Wherever a method is named below, the value is a machine-learned estimate of what it would give, not a calculation or measurement. Some random noise has been added.

Estimated r2SCAN predicts the dopant segregation energy (best interface site relative to the semiconductor interior, negative if the interface is preferred) for the Zn_Si substitutional defect in the interfacial region of Hf4CuSi4/SiGe(110) (remark: an idealized interface) to be -1.72 eV.
We consider interstitial W where Pd (fcc) meets Si(110) (remark: an idealized interface), for which the estimated r2SCAN segregation energy is -1.80 eV.
If estimated r2SCAN is used for the Se_Ge substitutional defect at the junction of Na (bcc) and Ge(111) (remark: an idealized interface), the resulting interface segregation energy (lowest-energy interface site minus semiconductor bulk site) is -2.1 eV.
At the estimated r2SCAN level, the interface segregation energy for an interstitial Fe atom at the junction of PtGe2 and Si(110) (remark: an idealized interface) is -1.8 eV.
Within estimated r2SCAN, the interface segregation energy for the Fe_i defect at the Si(001) face beneath a layer of WSi2 (MoSi2 type) (remark: an idealized interface) comes to -2.2 eV.
As for Sn substituting for Si at an interface site in the Be5Au (relaxed from COD 1510596)/Si(001) stack (remark: an idealized interface), the segregation energy per dopant atom with estimated r2SCAN comes out at about -0.79 eV.
As for one Zr atom in an interstitial position at the junction of PtIn2 and Si(001) (remark: an idealized interface), the bulk-to-interface transfer energy (dopant energy at the best interface site minus that in the semiconductor) with estimated r2SCAN comes out at -2.42 eV.
If you need the segregation energy (minimum dopant energy over interface sites minus its energy within the semiconductor) for the TiPt3/Si(110) heterointerface hosting a substitutional Zn atom (remark: an idealized interface), estimated r2SCAN gives about -1.6 eV.
For one Sc atom in an interstitial position located at the Si(001)/PtGe2 (CaCl2 type) boundary (remark: an idealized interface), the dopant segregation energy expected from estimated r2SCAN is -3.1 eV.
